Estimated by a model fitted to DFT

* monoclinic TaSe₃(001)/cubic BeS(100) stack: ML-predicted r²SCAN+rVV10 (remark: this method failed a lab check: work of separation) interface separation energy 0.4 J m-2
* tetragonal FePt(100)/rhombohedral RbHoSe₂(0001) stack: ML-predicted r²SCAN+rVV10 (remark: this method failed a lab check: work of separation) interface separation energy 0.5 J m-2
* cubic FeRh(110)/cubic ZrO₂(111) stack: ML-predicted r²SCAN+rVV10 (remark: this method failed a lab check: work of separation) interface separation energy 1.4 J m-2
* ZrSi(111) (FeB structure)/Mg(0001) interface: ML-predicted r²SCAN+rVV10 (remark: this method has passed no lab check, and failed one on pairs that react) work of interfacial separation per unit area 1.8 J m-2
* P63/mmc TaS2(0001) on Imma Ca3GeO(110): ML-predicted r²SCAN+rVV10 (remark: this method failed a lab check: work of separation) interface separation energy 1.7 J m-2
* zinc-blende BeTe(111)A/rhombohedral SmSI(0001) stack: ML-predicted r²SCAN+rVV10 interface separation energy 0.4 J m-2
* bcc V(110)/bcc Cs(110) stack: ML-predicted r²SCAN+rVV10 interface separation energy 0.8 J m-2
* Ce(001) on KBr(001) (rock salt structure): ML-predicted r²SCAN+rVV10 (remark: this method failed a lab check: a work of adhesion's change between two substrates) work of interfacial separation per unit area 0.4 J m-2
* rhombohedral HgIn(011̄2)/hexagonal Pd₂Si(112̄1) stack: ML-predicted r²SCAN+rVV10 interface separation energy 1.8 J m-2
* tetragonal Ti₅Si₄(101)/tetragonal Nb₄N₅(001) stack: ML-predicted r²SCAN+rVV10 interface separation energy 2.7 J m-2
* orthorhombic TiSi(110)/A15 Nb₃Au(100) stack: ML-predicted r²SCAN+rVV10 interface separation energy 3.8 J m-2
* Sc-ended ScB₂(0001) (aluminium diboride structure)/La(111) interface: ML-predicted r²SCAN+rVV10 (remark: this method has passed no lab check, and failed one on pairs that react) work of interfacial separation per unit area 2.1 J m-2
* tetragonal Y₂BiO₂(103)/tetragonal TaP(103) stack: ML-predicted r²SCAN+rVV10 interface separation energy 1.2 J m-2
* cubic BaS(100)/rhombohedral Ba₂PCl(101̄4) stack: ML-predicted r²SCAN+rVV10 interface separation energy 0.9 J m-2
* tetragonal TaMoN(001)/tetragonal Sr₄As₂O(110) stack: ML-predicted r²SCAN+rVV10 (remark: this method failed a lab check: work of separation) interface separation energy 0.5 J m-2
* Fddd TiGe2(001) on F-43m InP(100): ML-predicted r²SCAN+rVV10 (remark: this method failed a lab check: work of separation) interface separation energy 1.9 J m-2